Calculated results with some random noise added

| compound | symmetry | case | method | remark | result |
|---|---|---|---|---|---|
| 4H-SiC | - | F in an interstitial position neighboring a B substitutional on Si | approximate HSE06 | B_Si–F_i can rearrange into a lower defect; at or just beyond a band edge in HSE06 | E(+/0) - E_VBM -0.34 eV |
| cubic BAs | F-43m | C on As's site next to Si on As's site | approximate HSE06 | - | binding energy (C_As⁻ + Si_As⁻ → (C_As-Si_As)²⁻, positive if bound) -0.8 eV |
| AlN | - | Pd interstitial migration, q=0 | approximate HSE06 | - | migration barrier in the (0 0 1) plane 1.06 eV |
| InP | F-43m | Pt migration by the interstitial mechanism, zinc-blende, charge +1, unpaired electrons: 1 | approximate r2SCAN | - | migration barrier for 3D percolation 0.7 eV |
| Ge | - | substitutional C neighboring substitutional Bi | approximate HSE06 | - | binding energy (Bi_Ge⁺ + C_Ge⁰ + e⁻ → (Bi_Ge-C_Ge)⁰, positive if bound) 0.16 eV |
| anatase TiO₂ | - | Y substitutional on Ti neighboring an Al substitutional on Ti | approximate HSE06 | - | binding energy (neutral defects, positive if bound) 1.3 eV |
| rhombohedral AlLaO₃ | R-3c, no. 167 | Ar interstitial migration, q=0 | approximate HSE06 | - | migration barrier for 3D percolation 0.82 eV |
| alpha-quartz SiO2 | P3221 | C on Si's site next to interstitial F | approximate HSE06 | C_Si–F_i(+1) can rearrange into a lower defect; C_Si–F_i can rearrange into a lower defect; F_i(+1) can rearrange into a lower defect; F_i can rearrange into a lower defect | binding energy (Fermi level at the valence band maximum, positive if bound) 1.52 eV |
| monoclinic HfO2 | P21/c | Lu on Hf's site next to Ti on Hf's site | approximate HSE06 | - | binding energy (Lu_Hf⁺ + Ti_Hf⁺ → (Lu_Hf-Ti_Hf)²⁺, positive if bound) 0.29 eV |
| cubic C | Fd-3m, no. 227 | C vacancy neighboring substitutional Sn | approximate HSE06 | - | binding energy (Sn_C⁰ + Vac_C²⁺ → (Sn_C-Vac_C)²⁺, positive if bound) 9.24 eV |
| monoclinic ZnGaInO₄ | P2/m, no. 10 | O vacancy defect neighboring a Sn substitutional on Ga, alloy in an ordered configuration | approximate HSE06 | - | binding energy (Sn_Ga⁺ + Vac_O⁰ → (Sn_Ga-Vac_O)⁺, positive if bound) 0.91 eV |
| bulk 2H-WSe₂ | P6₃/mmc, no. 194 | Pt interstitial migration, q=0 | approximate HSE06 | - | migration barrier in the (0 0 1) plane 1.21 eV |